Surrogate-model predictions

surrogate r2SCAN+rVV10 predicts that Cmcm YBO3(100) on P42/mnm MnO2(110) has an interface separation energy of 1.31 J m-2. surrogate r2SCAN+rVV10 gives the rhombohedral HgIn(01-12)/tetragonal ZrS(001) interface an interface separation energy of 0.72 J m-2. surrogate r2SCAN+rVV10 predicts that the delafossite PtCoO2(01-12)/B2 YbIn(110) interface has an interface separation energy of 2.53 J m-2. surrogate r2SCAN+rVV10 predicts that the orthorhombic NiSi(001)/tetragonal ZnGa2S4(100) interface (remark: this method failed a lab check: work of separation) has an interface separation energy of 1.16 J m-2. surrogate r2SCAN+rVV10 predicts that the tetragonal Pd4S(100)/hexagonal Hf(10-10) interface has an interface separation energy of 5.1 J m-2. surrogate r2SCAN+rVV10 gives P6/mmm LaCu2(0001) on P63/mmc Nb4AlC3(0001) an interface separation energy of 3.58 J m-2. surrogate r2SCAN+rVV10 predicts that the Ce(111)/B-type pentoxide-structured Nb2O5(100) interface (remark: this method failed a lab check: a work of adhesion's change between two substrates) has a work of interfacial separation per unit area of 2.74 J m-2. surrogate r2SCAN+rVV10 gives the Ag(001)/bismite-structured Bi2O3(−101) interface (remark: this method failed a lab check: a work of adhesion's change between two substrates) a work of interfacial separation per unit area of 0.8 J m-2. surrogate r2SCAN+rVV10 predicts that the rhombohedral KYS2(10-14)/cubic CsAu(110) interface has an interface separation energy of 0.47 J m-2. surrogate r2SCAN+rVV10 predicts that P4/mmm MnPt(110) on Fm-3m PbSe(110) (remark: this method failed a lab check: work of separation) has an interface separation energy of 1.43 J m-2. surrogate r2SCAN+rVV10 gives the cubic CaS(100)/trigonal SrZn2As2(10-11) interface an interface separation energy of 0.87 J m-2. surrogate r2SCAN+rVV10 predicts that P63/mmc Ti3AlC2(0001) on Fm-3m K2O(111) (remark: this method failed a lab check: work of separation) has an interface separation energy of 0.54 J m-2. surrogate r2SCAN+rVV10 predicts that the trigonal Ag2F(10-10)/cubic HfN(100) interface has an interface separation energy of 2.74 J m-2. surrogate r2SCAN+rVV10 predicts that Fm-3m ThGe(100) on Fm-3m Ag(110) has an interface separation energy of 1.98 J m-2. surrogate r2SCAN+rVV10 gives P63/mmc Er(10-10) on R-3m CaCN2(01-12) (remark: this method failed a lab check: work of separation) an interface separation energy of 1.28 J m-2. surrogate r2SCAN+rVV10 predicts that the orthorhombic ZrSi(010)/PuBr3-type DyCl3(001) interface (remark: this method failed a lab check: work of separation) has an interface separation energy of 0.32 J m-2. surrogate r2SCAN+rVV10 gives the MgCu2-type NdPt2(110)/cubic YB12(110) interface an interface separation energy of 4.17 J m-2. surrogate r2SCAN+rVV10 predicts that the cubic LaSb(100)/hexagonal TaS2(0001) interface has an interface separation energy of 0.98 J m-2. surrogate r2SCAN+rVV10 gives I4/m Ta4N5(100) on Cmcm LaRh(010) an interface separation energy of 2.36 J m-2. surrogate r2SCAN+rVV10 gives the Cu3Au(111)/TiO2-terminated cubic perovskite-structured SrTiO3(001) interface (remark: this method failed a lab check: a work of adhesion's change between two substrates) a work of interfacial separation per unit area of 1.11 J m-2. surrogate r2SCAN+rVV10 predicts that the cubic SrTl(110)/rhombohedral NaLuS2(10-14) interface (remark: this method failed a lab check: work of separation) has an interface separation energy of 0.73 J m-2. surrogate r2SCAN+rVV10 gives the orthorhombic Ir3Si4(100)/orthorhombic Sn2S3(001) interface (remark: this method failed a lab check: work of separation) an interface separation energy of 1.22 J m-2. surrogate r2SCAN+rVV10 gives the orthorhombic PtGe(101)/γ-Ni(100) interface an interface separation energy of 3.51 J m-2. surrogate r2SCAN+rVV10 predicts that the orthorhombic Ta5B6(111)/hexagonal Re(10-10) interface has an interface separation energy of 5.02 J m-2.